Estimated by a model fitted to DFT

ML-HSE06 gives an interstitial N atom neighboring an interstitial F atom (N_{i}–F_{i}) in 3C-SiC (remark: shallow levels aren't counted) a transition level above valence band (+1/0) of 0.81 eV.